Machine-learning estimates, not calculations

When Ag2SO4(011) grown on Ga2AsP(112) [zincblende (110)] is calculated with surrogate r²SCAN+rVV10, the work of separation is 1.31 J/m². When Ta3B2(110) grown on Sm(0001) is calculated with surrogate r²SCAN+rVV10, the work of separation is 3.58 J/m². When Ti2AlN(0001) grown on SrSb2O6(10-12) is calculated with surrogate r²SCAN+rVV10 (remark: this method failed a lab check: work of separation), the work of separation is 3.87 J/m². We ran surrogate r²SCAN+rVV10 on PrMg2(100) grown on TaC(100) and found that its work of separation is 2.31 J/m². When Th(100) grown on YGe(111) is calculated with surrogate r²SCAN+rVV10, the work of separation is 2.04 J/m². We ran surrogate r²SCAN+rVV10 on Ni3N(0001) grown on HfIr3(110) and found that its work of separation is 4.82 J/m². When LaVO4(001) grown on TeO2(110) is calculated with surrogate r²SCAN+rVV10, the work of separation is 0.75 J/m². We ran surrogate r²SCAN+rVV10 on Pm-3m FeNi3(100) on Pa-3 MgTe2(100) (remark: this method failed a lab check: work of separation) and found that its work of separation is 1.84 J/m². We ran surrogate r²SCAN+rVV10 on ThNi2(0001) grown on NiAl(110) and found that its work of separation is 3.71 J/m². When Ti(10-11) grown on HgIn(10-14) is calculated with surrogate r²SCAN+rVV10, the work of separation is 2.67 J/m². When P6/mmm LaGa2(10-12) on P42/mnm TiO2(100) is calculated with surrogate r²SCAN+rVV10 (remark: this method failed a lab check: work of separation), the work of separation is 1.35 J/m². We ran surrogate r²SCAN+rVV10 on TbZn(111) grown on fcc Co(111) and found that its work of separation is 3.34 J/m². We ran surrogate r²SCAN+rVV10 on ScNi2(111) grown on Mg(10-10) and found that its work of separation is 2.73 J/m². We ran surrogate r²SCAN+rVV10 on Pm-3m LaPd3(100) on P21/m TiS3(001) (remark: this method failed a lab check: work of separation) and found that its work of separation is 1.78 J/m². We ran surrogate r²SCAN+rVV10 on NaInS2(10-14) grown on Cu2GeS3(010) and found that its work of separation is 0.55 J/m². When GaAs(110) grown on Mg2Sn(110) is calculated with surrogate r²SCAN+rVV10, the work of separation is 0.77 J/m². We ran surrogate r²SCAN+rVV10 on Ni3B(010) grown on ZrRh3(110) and found that its work of separation is 4.35 J/m². We ran surrogate r²SCAN+rVV10 on Cu3Al(100) grown on RuP2(010) (remark: this method failed a lab check: work of separation) and found that its work of separation is 2.47 J/m². We ran surrogate r²SCAN+rVV10 on Fm-3m Co2FeGa(100) on P213 RhSi(100) and found that its work of separation is 3.62 J/m². We ran surrogate r²SCAN+rVV10 on Nb2AlC(0001) grown on ZrRh3(110) and found that its work of separation is 5.44 J/m². When 4H SiC(10-10) grown on Fe2O3(10-11) is calculated with surrogate r²SCAN+rVV10, the work of separation is 2.65 J/m². We ran surrogate r²SCAN+rVV10 on I4/mcm CuAl2(101) on I4/m CsAgO(110) (remark: this method failed a lab check: work of separation) and found that its work of separation is 1.32 J/m². We ran surrogate r²SCAN+rVV10 on Ti(10-11) grown on Ag(100) and found that its work of separation is 3.03 J/m². We ran surrogate r²SCAN+rVV10 on ZrC(100) grown on FePt(101) and found that its work of separation is 2.45 J/m². When the anti-anatase-type Mo2N(001)–Au(001) interface is calculated with surrogate r²SCAN+rVV10 (remark: this method has passed no lab check, and failed one on pairs that react), the work of separation is 2.74 J/m². We ran surrogate r²SCAN+rVV10 on Cu(111) on NaCl(110) (rock salt structure) (remark: this method failed a lab check: a work of adhesion's change between two substrates) and found that its work of separation is 0.56 J/m². We ran surrogate r²SCAN+rVV10 on the TiSi2(001) (C49 type)–La(111) interface (remark: this method has passed no lab check, and failed one on pairs that react) and found that its work of separation is 2.61 J/m². When Ca2GeO4(100) grown on MgTiO3(01-12) is calculated with surrogate r²SCAN+rVV10, the work of separation is 0.83 J/m². When YH2(110) grown on Ta2Te3(20-1) is calculated with surrogate r²SCAN+rVV10, the work of separation is 1.24 J/m². We ran surrogate r²SCAN+rVV10 on MoN(10-10) grown on K2PtS2(011) (remark: this method failed a lab check: work of separation) and found that its work of separation is 0.74 J/m². We ran surrogate r²SCAN+rVV10 on Zr2Ni(101) grown on TaB2(10-11) and found that its work of separation is 3.97 J/m². When the orthorhombic perovskite-type LaGaO3(100)–Ni(001) interface is calculated with surrogate r²SCAN+rVV10 (remark: this method failed a lab check: a work of adhesion's change between two substrates), the work of separation is 1.78 J/m².